Task: estimate the ML-r2SCAN+rVV10 with HSE06 band edges result for monolayer ZrNCl on Cu(110) (remark: this method failed a lab check).
Answer: electron barrier 0.05 eV

Q: What does ML-r2SCAN+rVV10 with HSE06 band edges give for monolayer MoS2 on Cu(111) (remark: this method failed a lab check)?
A: The electron barrier is 0.50 eV.

Q: What does ML-r2SCAN+rVV10 with HSE06 band edges give for monolayer PdSe2 on NiTe2 (remark: this method failed a lab check)?
A: The electron barrier is 0.92 eV.

Task: estimate the ML-r2SCAN+rVV10 with HSE06 band edges result for the Ag(110)–single-layer BiOI interface (remark: this method failed a lab check).
Answer: electron barrier -0.61 eV

Task: estimate the ML-r2SCAN+rVV10 with HSE06 band edges result for the Nb2CS2–single-layer ZrNCl interface (remark: this method failed a lab check).
Answer: electron barrier 1.11 eV

Q: What does ML-r2SCAN+rVV10 with HSE06 band edges give for the Ru(10-11)–single-layer InSe interface (remark: this method failed a lab check)?
A: The electron barrier is 0.98 eV.

Q: What does ML-r2SCAN+rVV10 with HSE06 band edges give for monolayer GeSe on Au(110) (remark: this method failed a lab check)?
A: The electron barrier is 0.95 eV.

Task: estimate the ML-r2SCAN+rVV10 with HSE06 band edges result for the TiS2–single-layer SnS2 interface (remark: this method failed a lab check).
Answer: electron barrier 0.89 eV

Task: estimate the ML-r2SCAN+rVV10 with HSE06 band edges result for the Ru(10-11)–single-layer antimonene interface (remark: this method failed a lab check).
Answer: electron barrier 0.95 eV

Q: What does ML-r2SCAN+rVV10 with HSE06 band edges give for the TiN(110)–single-layer MoSSe (Se side down) interface (remark: this method failed a lab check)?
A: The electron barrier is 0.46 eV.

Task: estimate the ML-r2SCAN+rVV10 with HSE06 band edges result for the Pb(110)–single-layer GaTe interface (remark: this method failed a lab check).
Answer: electron barrier 0.43 eV

Q: What does ML-r2SCAN+rVV10 with HSE06 band edges give for the NbN(100)–single-layer MoSSe (Se side down) interface (remark: this method failed a lab check)?
A: The electron barrier is 0.35 eV.

Q: What does ML-r2SCAN+rVV10 with HSE06 band edges give for the Al(110)–single-layer WSSe (S side down) interface (remark: this method failed a lab check)?
A: The electron barrier is 0.31 eV.

Q: What does ML-r2SCAN+rVV10 with HSE06 band edges give for the Ni(111)–single-layer WSi2N4 interface (remark: this method failed a lab check)?
A: The electron barrier is 0.78 eV.

Q: What does ML-r2SCAN+rVV10 with HSE06 band edges give for the Ti(10-10)–single-layer MoTe2 interface (remark: this method failed a lab check)?
A: The electron barrier is 0.76 eV.

Q: What does ML-r2SCAN+rVV10 with HSE06 band edges give for monolayer MoSi2N4 on Al(110) (remark: this method failed a lab check)?
A: The electron barrier is 0.23 eV.

Task: estimate the ML-r2SCAN+rVV10 with HSE06 band edges result for the Hf(10-10)–single-layer phosphorene interface (remark: this method failed a lab check).
Answer: electron barrier 1.01 eV

Q: What does ML-r2SCAN+rVV10 with HSE06 band edges give for the Ir(100)–single-layer PtS2 interface (remark: this method failed a lab check)?
A: The electron barrier is 1.27 eV.

Q: What does ML-r2SCAN+rVV10 with HSE06 band edges give for the Fe(110)–single-layer SnS interface (remark: this method failed a lab check)?
A: The electron barrier is 0.95 eV.

Q: What does ML-r2SCAN+rVV10 with HSE06 band edges give for the RuAl(110)–single-layer PdSe2 interface (remark: this method failed a lab check)?
A: The electron barrier is 1.00 eV.

Q: What does ML-r2SCAN+rVV10 with HSE06 band edges give for monolayer WSi2N4 on TiS2 (remark: this method failed a lab check)?
A: The electron barrier is 2.38 eV.

Task: estimate the ML-r2SCAN+rVV10 with HSE06 band edges result for the Tl(0001)–single-layer antimonene interface (remark: this method failed a lab check).
Answer: electron barrier 0.55 eV

Task: estimate the ML-r2SCAN+rVV10 with HSE06 band edges result for the Y(0001)–single-layer MoSe2 interface (remark: this method failed a lab check).
Answer: electron barrier 0.71 eV

Task: estimate the ML-r2SCAN+rVV10 with HSE06 band edges result for the Al(111)–single-layer BiOBr interface (remark: this method failed a lab check).
Answer: electron barrier -0.36 eV

Q: What does ML-r2SCAN+rVV10 with HSE06 band edges give for the graphite–single-layer GaSe interface (remark: this method failed a lab check)?
A: The electron barrier is 1.20 eV.

Task: estimate the ML-r2SCAN+rVV10 with HSE06 band edges result for monolayer WSSe (Se side down) on VTe2 (remark: this method failed a lab check).
Answer: electron barrier 1.49 eV

Task: estimate the ML-r2SCAN+rVV10 with HSE06 band edges result for the Mg(10-10)–single-layer ZrSe3 interface (remark: this method failed a lab check).
Answer: electron barrier 0.17 eV

Task: estimate the ML-r2SCAN+rVV10 with HSE06 band edges result for monolayer ZrNCl on Pd(100) (remark: this method failed a lab check).
Answer: electron barrier 0.20 eV

Task: estimate the ML-r2SCAN+rVV10 with HSE06 band edges result for the Ir(100)–single-layer antimonene interface (remark: this method failed a lab check).
Answer: electron barrier 1.00 eV

Task: estimate the ML-r2SCAN+rVV10 with HSE06 band edges result for monolayer WS2 on PtTe2 (remark: this method failed a lab check).
Answer: electron barrier 0.61 eV

Task: estimate the ML-r2SCAN+rVV10 with HSE06 band edges result for the TaS2–single-layer SnO interface (remark: this method failed a lab check).
Answer: electron barrier 3.28 eV

Q: What does ML-r2SCAN+rVV10 with HSE06 band edges give for the Os(0001)–single-layer PtSe2 interface (remark: this method failed a lab check)?
A: The electron barrier is 1.14 eV.